Estimates, from a fitted model

# ML-estimated C12 [GPa]; ML-estimated coefficient of thermal conductivity [W/(m K)]; ML-estimated T_m [K]; ML-estimated compression modulus [gigapascals]
HfO: 146 12.6 2900 226
Na<sub>2</sub>TiPdS<sub>4</sub>: 28.5 1.30 1100 37.9
Hf<sub>0.95</sub>N<sub>0.05</sub>C<sub>0.82</sub>: 105 31.4 3800 243
KCs<sub>0.15</sub>Rb<sub>0.85</sub>Cl<sub>2</sub>: 7.4 1.83 940 17.0
IrN: 242 83 1900 335
EuBr3: 12.7 1.14 880 23.8
Y<sub>3</sub>Sc<sub>4</sub>: 35.6 11.6 1600 48.6
CaAl3: 29.8 49.7 1300 59